Estimates from a network trained on simulations for known or invented materials (not calculations).

ML-r2SCAN+rVV10 with HSE06 band edges predicts that Re(0001) on MgTiO3(10−14) (ilmenite structure) has a Schottky barrier Φn of 1.12 eV.
ML-r2SCAN+rVV10 with HSE06 band edges predicts that Ir(001)/B2O3(01−11) has a Schottky barrier Φn of 4.08 eV.
ML-r2SCAN+rVV10 with HSE06 band edges gives Mo(110)/SrMoO4(112) a Schottky barrier Φn of 0.79 eV.
ML-r2SCAN+rVV10 with HSE06 band edges predicts that Zn(0001)/Ca-terminated CaSnO3(010) has a Schottky barrier Φn of 0.59 eV.